ML estimates for known or invented materials (not first-principles results).

largely disordered Hf3La on amorphous HfO2 | ML-r²SCAN (remark: a learned potential made the glass; this method failed a lab check) | metal gate effective work function 3.38 eV
Ru3Pt/Al2O3 stack, with 4.5 O/nm² at the interface | ML-r²SCAN (remark: a learned potential made the glass; this method failed a lab check) | metal gate effective work function 5.68 eV